# Surrogate-model predictions for materials that may not exist

## orthorhombic SrHfSi2O7 [Cmcm, #63]
ML-r²SCAN results
vibrational free energy F_vib at T = 600 K: -21 meV per atom